In place of calculations or measurements, all entries below give a machine-learned model's estimate of what the named method would yield. Some random noise has been added.

For Rh(111) on O-ended delafossite-type PdCoO2(0001) with B at 12.5 atoms per nm² between them (remark: this method has passed no lab check, and failed one on pairs that react), we find the ML-predicted r2SCAN+rVV10 interfacial work of separation to be 4.3 J/m².
With the ML-predicted r2SCAN functional, the segregation energy (best interface site versus semiconductor bulk, negative values favour pile-up) for the BaGe6 (relaxed from COD 4341768)/Si(110) interface with Hf at an interstitial site (remark: an idealized interface) works out to -1.2 eV.
The short answer is that the ML-predicted r2SCAN segregation energy for Te on a host lattice site at the plane of contact between ScAs (rock salt) and Ge(001) (remark: an idealized interface) is -2.3 eV.
Within ML-predicted r2SCAN+rVV10, the relaxed separation work for Al(001) on aluminium diboride-type MgB2(10-11) with B at 1 monolayer coverage trapped beneath the film (remark: this method has passed no lab check, and failed one on pairs that react) comes to 2.4 J/m2.
Based on ML-predicted HSE06, the defect-pair binding energy (all species neutral, positive for attraction) for the W_Ge substitutional defect next to the Mn_Ge substitutional defect in SiGe, ordered as zinc blende (the real alloy is random) is estimated at 1.2 eV.
For rutile-type MgF2(101) coated with Be(0001), with 4.9 atoms of H per square nanometre at the boundary (remark: this method failed a lab check: a work of adhesion's change between two substrates), the ML-predicted r2SCAN+rVV10 relaxed work of separation (impurity left on the energetically preferred surface) is 0.32 J/m².
Our ML-predicted HSE06 estimate of the stepwise interstitial binding energy for a single Cl interstitial trapped by a vacancy with two C on neighbouring lattice sites in Si (Fd-3m) (remark: all defects neutral) is 4.5 eV.
[ML-predicted r2SCAN] The bulk-to-interface segregation energy for an interface between Zn (hcp) and Si(001) containing the N interstitial (remark: an idealized interface) is -1.6 eV.
Method: ML-predicted HSE06; property: pair binding energy; structure: the Al_i defect in the first coordination shell of As substituting for Si in SiGe (F-43m) (remark: all defects neutral); value: about 0.6 eV.
The ML-predicted r2SCAN+rVV10 number for the separation energy per unit area (after relaxation, impurity kept on the side that minimizes the energy) of the CuZn(110)/Mg-ended KMgF3(001) (cubic perovskite structure) stack with Al at 4.2 atoms per nm² between the layers (remark: this method failed a lab check: a work of adhesion's change between two substrates) is 0.62 J/m².
Here the defect-defect binding energy for the first-neighbour pair formed by the Pd_i defect and Cu at an interstitial site in silicon (remark: all defects neutral) is given by ML-predicted HSE06 as about 0.1 eV.
With exchange and correlation described by ML-predicted r2SCAN, the dopant segregation energy (best interface site relative to the semiconductor interior, negative if the interface is preferred) for an interstitial S atom at the interface that Si(111) forms with Ni5Ga3 (relaxed from COD 1523251) (remark: an idealized interface) is -2.50 eV.
In the ML-predicted r2SCAN description of an interstitial Pt atom at the buried interface of TaRh3-covered Si(110) (remark: an idealized interface), the energy of segregation (dopant at the optimal interface site minus dopant in the semiconductor) is about -0.9 eV.
The ML-predicted HSE06 pair stabilization energy (energy saved by combining two neutral defects into a neutral complex) for Cl on the Ge sublattice in the first coordination shell of Ru occupying one Ge site in germanium is about 1.65 eV.
